Estimates for ideal, clean interfaces

formula  method  remark  work of separation [J/m²]
tetragonal MnPd (110)/cubic FeCo (110) stack  ML-estimated r²SCAN+rVV10  -  3.84
Pnma BiF3(101) on F-43m CdS(111)B  ML-estimated r²SCAN+rVV10  -  0.94
La (001) bonded to B-terminated ScB₂ (112̄1)  ML-estimated r²SCAN+rVV10  this method has passed no lab check, and failed one on pairs that react  3.37
I4/mcm V5Si3(101) on P42/mnm ZnSb2O6(101)  ML-estimated r²SCAN+rVV10  this method failed a lab check: work of separation  3.44
tetragonal BiOBr (001)/cubic PtP₂ (110) stack  ML-estimated r²SCAN+rVV10  -  0.36
P63/mmc Os(0001) on P63/mmc Pm(0001)  ML-estimated r²SCAN+rVV10  -  3.91
I222 Ag2BaSnSe4(001) on P4/nmm BiOF(001)  ML-estimated r²SCAN+rVV10  -  0.42
4H SiC (112̄0)/wolframite InNbO₄ (010) stack  ML-estimated r²SCAN+rVV10  -  3.25
double perovskite Ca₃WO₆ (001)/tetragonal CuGaSe₂ (110) stack  ML-estimated r²SCAN+rVV10  -  0.96
cubic ScPt₃ (110)/rock-salt TbAs (100) stack  ML-estimated r²SCAN+rVV10  -  2.78
Sr (111) bonded to PtCoO₂ (112̄0)  ML-estimated r²SCAN+rVV10  this method has passed no lab check, and failed one on pairs that react  2.77
hexagonal CuS (0001)/trigonal SnSe₂ (0001) stack  ML-estimated r²SCAN+rVV10  this method failed a lab check: work of separation  0.87
rhombohedral Y₆WO₁₂ (011̄2)/rhombohedral MgCN₂ (011̄2) stack  ML-estimated r²SCAN+rVV10  -  1
P4/mbm Hf3Si2(100) on P43212 ZnP2(001)  ML-estimated r²SCAN+rVV10  this method failed a lab check: work of separation  2.56
cubic MgAg (100)/NiAs-type RhTe (101̄0) stack  ML-estimated r²SCAN+rVV10  -  1.5
Pnma YScO3(001) on F-43m DyNiSb(110)  ML-estimated r²SCAN+rVV10  -  1.43